Output of a DFT surrogate for real and hypothetical materials.

the c-BN(001)/YGe interface was studied in ML-r2SCAN, where its interface energy per unit area equals 2.78 J/m^2.